Estimated by a model fitted to DFT

compound & symmetry & case & theory & result \\
\hline
cubic Sc2O3 & Ia-3 & first-neighbour pair formed by an interstitial Co atom and an interstitial Fe atom & ML-estimated HSE06 & defect-pair binding energy for Co_i(+3) + Fe_i(+3) → Co_i–Fe_i(+6) -1.84 eV \\
wurtzite GaN & - & O in place of one N atom paired with substitutional P on the Ga sublattice & ML-HSE06 & neutral complex dissociation energy 0.97 eV \\
zinc-blende InP & - & tungsten atom occupying an indium site beside a K_In substitution & ML-predicted HSE06 & charge-neutral pair binding energy 2.44 eV \\
sinoite (Si2N2O) & - & Mo substituting for Si adjacent to a single P atom replacing N & ML-HSE06 & charge-conserving binding energy for Mo_Si(-2) + P_N(0) → Mo_Si–P_N(-2) 0.99 eV \\
C & Fd-3m & B on C's site next to interstitial vanadium (V, which isn't a vacancy) & ML-estimated HSE & E$_{bind}$ (neutral defects, energy released on pairing) 5.25 eV \\
wurtzite AlN & P63mc & Ca_Al-Sn_Al pair & ML-estimated HSE06 & binding energy (positive if they attract) (Ca_Al(-1) + Sn_Al(-1) → Ca_Al–Sn_Al(-2)) -0.23 eV \\
o-HfO2 & Pca21 & C_i defect and Be substituting for Hf side by side & ML-estimated HSE06 & energy lowering upon pairing, Be_Hf(-2) + C_i(+2) → Be_Hf–C_i(0) 3.24 eV \\
bixbyite In2O3 & - & Ca on In's site next to S on O's site & ML-predicted HSE06 & charge-conserving binding energy for Ca_In(-1) + S_O(+6) → Ca_In–S_O(+5) 3.08 eV \\
monoclinic Ga2O3 & - & Mg replacing a Ga atom paired with an extra, interstitial F atom & surrogate HSE06 & charge-conserving binding energy for Mg_Ga(-1) + F_i(-1) → Mg_Ga–F_i(-2) -0.02 eV \\
θ-Al2O3 & - & single C interstitial paired with the F_i defect at nearest-neighbour distance & surrogate HSE06 & E_B (neutral) 3.03 eV \\
monoclinic ZrO2 & P21/c & first-neighbour pair formed by Ba occupying one Zr site and substitutional C on the O site & surrogate HSE06 & pair binding energy at total charge +4 3.61 eV \\
zinc-blende GaAs & - & one Na atom in an interstitial position next to O on the As sublattice & surrogate HSE06 & fixed-charge binding energy for O_As(+1) + Na_i(+1) → O_As–Na_i(+2) -0.16 eV \\